Within ML-r²SCAN, from the Fermi surface, Ir24Ge2O3 (space group P-1, #2) is found to have an average plasma frequency of 3.3 eV.

Within ML-r²SCAN, SrY6Pu2NiSn2N6 (space group C2/m, #12) is found to have an ω_p of 1.5 eV.

Within ML-r²SCAN, Y2Ir2Sn (space group Immm, #71) is found to have an ω_p of 3.9 eV.

YBi4Te7Ir4Pt3 (space group I-4, #82) was studied in ML-r²SCAN+rVV10, where its ω_p equals 2.2 eV.

Within ML-r²SCAN, ZnIn3Ag8Ir2 (space group C2/m) is found to have an ω_p of 5.1 eV.

Ba6Ca2O (space group P21/c, #14) was studied in ML-r²SCAN, where its ω_p equals 1.1 eV.

Within ML-r²SCAN, from the Fermi surface, ScNb3Zn2Ga4 (space group P1, #1) is found to have an average plasma frequency of 2.4 eV.

Within ML-r²SCAN, LaSc2Pd2 (space group I4/mmm, #139) is found to have an ω_p of 3.4 eV.

Ti2Al2Sn (space group Pm, #6) was studied in ML-r²SCAN, where its ω_p equals 2.3 eV.

Mn2Pd3Mg (space group Cmmm, #65) was studied in ML-r²SCAN, where its ω_p equals 3.3 eV.

Ba3Sm4HfMn3Pd (space group Cmcm, #63) was studied in ML-r²SCAN, where its ω_p equals 1.5 eV.

Within ML-r²SCAN, LaMg3Si2 (space group C2/m, #12) is found to have an ω_p of 2.8 eV.

Within ML-r²SCAN, NdMn4Al8 (space group I4/mmm, #139) is found to have an ω_p of 2.6 eV.

Cu4MnS4 (space group I-42m, #121) was studied in ML-r²SCAN, where its ω_p equals 2.5 eV.

Within ML-r²SCAN, Ca3Ag3P (space group Cmcm) is found to have an ω_p of 2.8 eV.

Within ML-r²SCAN, La5Y5Mn4Ni4 (space group P-3m1, #164) is found to have an ω_p of 1.7 eV.